| formula | space group | functional | remark | result |
|---|---|---|---|---|
| Nb₄SnSbN₂ | P6̄m2, no. 187 | ML-r2SCAN | - | resistivity–mean free path product along the best axis 10 ×10⁻¹⁶ Ω m² |
| La₆CaOsBr₁₂ | P1̄, no. 2 | ML-r2SCAN+rVV10 | - | conduction-band density-of-states effective mass 7 m₀ |
| KGeCl₃ | R3m, no. 160 | ML-r2SCAN+rVV10 and r2SCAN | - | average longitudinal optical (LO) phonon energy 27 meV |
| Be₃Ir₄Ga | Pmmm, no. 47 | ML-r2SCAN | probably metallic, and in good metals electrons carry most of the heat | theoretical minimum κ_L 1.2 W/m·K |
| Hf₅V | Cm, no. 8 | ML-r2SCAN | - | L* value 79 |
| Sr₂MgTi₄Ga₃ | P4̄m2, no. 115 | ML-r2SCAN | - | plasmonic FOM (−Re ε/Im ε) at 633 nm 0.0 |
| Ni₂Ti₃O₈ | C2/m, no. 12 | ML-r2SCAN | - | electron polaron stabilization energy 228 meV |
| BaCu₆In₄ | P6̄, no. 174 | ML-r2SCAN | - | maximum plasma frequency 5.4 eV |